ML estimates for possibly hypothetical materials (not calculations):

ML-r2SCAN+rVV10 run on hexagonal Ca6 O1 S7 Sn2 (space group P-62c, No. 190) finished: effective hole mass = 0.49 mₑ
ML-r2SCAN+rVV10 run on Sr3AlAs3 (space group C2) finished: effective hole mass = 0.92 mₑ
ML-r2SCAN run on kroehnkite Na2Cu(SO4)2·2H2O finished: effective hole mass = 13.9 mₑ
ML-r2SCAN run on orthorhombic ordered Ba0.5Ca0.5Si2 (space group Pnma, No. 62) finished: effective hole mass = 0.60 mₑ
ML-r2SCAN+U run on tetragonal Be1 Co6 Ge1 O8 (space group P4/mmm, No. 123) finished: effective hole mass = 2.40 mₑ
ML-r2SCAN+rVV10 run on triclinic C2H4CuN8O2 (space group P-1, No. 2) finished: effective hole mass = 9.7 mₑ
ML-r2SCAN+U run on Pb2VO(PO4)2 (space group P212121) finished: effective hole mass = 15.4 mₑ
ML-r2SCAN+rVV10 run on orthorhombic Br4 C8 F12 Se1 Tl2 (space group Pnnm, No. 58) finished: effective hole mass = 2.41 mₑ
ML-r2SCAN+rVV10 run on cubic Al1 Cr4 Li1 Te8 (space group F-43m, No. 216) finished: effective hole mass = 1.05 mₑ
ML-r2SCAN+rVV10 run on monoclinic La1 O12 Rb1 Si2 Te2 (space group C2, No. 5) finished: effective hole mass = 6.0 mₑ
ML-r2SCAN+rVV10 run on Ba8CaP6 (space group R-3) finished: effective hole mass = 0.73 mₑ
ML-r2SCAN run on orthorhombic B2 Mg1 O6 Sn2 (space group Pnma, No. 62) finished: effective hole mass = 1.54 mₑ